{"compound": "In0.25Ga0.75P/In0.4375Al0.1875Ga0.375P on GaAs0.6875Sb0.3125(001)", "method": "ML-HSE06 with spin–orbit coupling", "remark": "this method failed a lab check", "conduction band offset Ec(In0.4375Al0.1875Ga0.375P) − Ec(In0.25Ga0.75P) [eV]": 0.1}
{"compound": "ordered CdTe0.5Se0.5(112)", "space_group": "P-4m2, No. 115", "method": "ML-DFT-r2SCAN", "ionization energy [eV]": 5.7}